A fitted model's guesses for known or invented materials (not first-principles results)

[ML-r²SCAN] Ba2CdWO6 (Fm-3m), at 300 K: heat-capacity-weighted mean anharmonic linewidth relative to frequency (%) = 4.0
[ML-r²SCAN+rVV10] monoclinic Ca5SbAsO2 (C2/c, monoclinic), for T = 300 K: heat-capacity-weighted mean anharmonic linewidth relative to frequency (%) = 3.3
[ML-r²SCAN+U] tetragonal MnGaTaO6 (P4_2nm, tetragonal), for T = 300 K: heat-capacity-weighted mean anharmonic linewidth relative to frequency (%) = 1.7
[ML-r²SCAN+U] trigonal SrGaMoF6 (P312, trigonal), for T = 300 K: heat-capacity-weighted mean anharmonic linewidth relative to frequency (%) = 6.5
[ML-r²SCAN+rVV10] orthorhombic Li3AuS2 (Ibam, orthorhombic), for T = 300 K: heat-capacity-weighted mean anharmonic linewidth relative to frequency (%) = 3.3
[ML-r²SCAN] triclinic LaTaON2 (P1, triclinic), for T = 300 K: heat-capacity-weighted mean anharmonic linewidth relative to frequency (%) = 2.4
[ML-r²SCAN+rVV10] CsBiMgSe3 (P21/m), at 300 K: heat-capacity-weighted mean anharmonic linewidth relative to frequency (%) = 3.9
[ML-r²SCAN] orthorhombic SrCuCrS3 (Cmcm, orthorhombic), for T = 300 K: heat-capacity-weighted mean anharmonic linewidth relative to frequency (%) = 2.4
[ML-r²SCAN] MnUO4 (Cmmm), at 300 K: heat-capacity-weighted mean anharmonic linewidth relative to frequency (%) = 2.2
[ML-r²SCAN+rVV10] tetragonal Al2TeO4 (I4/m, tetragonal), for T = 300 K: heat-capacity-weighted mean anharmonic linewidth relative to frequency (%) = 1.1
[ML-r²SCAN+U] tetragonal Mn4Be6FeO12 (P4/mmm, tetragonal), for T = 300 K: heat-capacity-weighted mean anharmonic linewidth relative to frequency (%) = 1.2
[ML-r²SCAN] Rb2PdC2 (P-3m1), at 300 K: heat-capacity-weighted mean anharmonic linewidth relative to frequency (%) = 3.5
[ML-r²SCAN] monoclinic ZnSbO2Br (P2_1/m, monoclinic), for T = 300 K: heat-capacity-weighted mean anharmonic linewidth relative to frequency (%) = 3.8
[ML-r²SCAN] Ba2Gd(BO3)2Br (P21/m), at 300 K: heat-capacity-weighted mean anharmonic linewidth relative to frequency (%) = 3.9
[ML-r²SCAN+U] orthorhombic Mn2TiO4 (Pnma, orthorhombic), for T = 300 K: heat-capacity-weighted mean anharmonic linewidth relative to frequency (%) = 3.6
[ML-r²SCAN] SrCa3Te2O2 (P-1), at 300 K: heat-capacity-weighted mean anharmonic linewidth relative to frequency (%) = 2.4